Within ML-r2SCAN with HSE06 band edges, NbIr/Ge(111) (remark: this method failed a lab check) is found to have an electron barrier of 0.56 eV.
Mg2ZnAu9 (I4/mmm) was studied in ML-r²SCAN, where its resistivity at 300 K equals 8.1 μΩ cm.
CaSb4Si6Ta16 (No. 123) was studied in ML-r2SCAN+rVV10, where its energy of formation equals -0.44 eV per atom.
a Ge/InxAl1−xP (x = 0.3125) heterostructure, (001) orientation, at the in-plane lattice constant of In0.3125Ga0.6875P was studied in ML-HSE06+SOC (remark: this method failed a lab check), where its electron barrier from the first layer into the second equals -0.14 eV.
Within ML-r2SCAN with hybrid band edges, after melting in r2SCAN, Si covered by amorphous Si0.7Zr0.3O1.5 (remark: this method failed a lab check) is found to have an electron barrier of 2.18 eV.
a (100)-oriented BiCsS2 surface (No. 227) was studied in ML-r2SCAN+rVV10, where its ionization potential equals 4.27 eV.
NbSi3 on amorphous HfO2, with 7 interfacial O atoms per nm² was studied in ML-r²SCAN (remark: a learned potential made the glass; this method failed a lab check), where its effective work function equals 3.95 eV.
Within ML-r2SCAN+D4, a (010)-oriented ordered Cs0.25K0.75Fe2Te2 surface (No. 14) is found to have a surface energy of 0.26 J/m².